Estimates, from a fitted model

For each compound: ML-estimated heat of formation [eV/atom]; ML-estimated bulk modulus B [GPa]; ML-estimated coefficient of thermal conductivity [W/(m K)]
Nd0.97Dy0.03Te2Se -1.25 50 22.6
YSc3Te5 -1.45 52 5.6
Br4LiRbZn -1.65 12.2 0.64
MgRh2 -0.26 158 23.7
Eu3GaO -1.47 52 1.16
HfRu3 -0.34 237 33.3
Cs8NaNdFe4Br24 -1.55 15.6 0.61
Cu2GeIr3S9 -0.49 108 3.63
ScB4 -0.61 197 56
DyAlCo2Pd2 -0.57 134 20.1
Tl(NaTe)2 [I4/mmm, tetragonal] -0.70 18.6 0.61
MnN3Sr2 -0.89 86 3.36
NdBe4 -0.12 88 24.8
Sn3Sb2 -0.08 44.1 19.3
CsHoO2 -3.00 86 2.09
NiPt7 -0.01 276 53
CaNbBr7 -1.42 13.2 0.82
LaP0.19Ni4.81 -0.31 140 27.4
Ga4CO4 -1.72 110 8.9
Na3EuCl6 [Fm-3m] -2.25 22.8 1.40
Al2FeCu0.25Ni0.75 -0.43 150 22.7
MgH8SeO8 -1.26 29.6 1.30
Tl4Ge7Se16 -0.37 22.2 0.70
YH1.88Te0.02 -0.78 81 36.5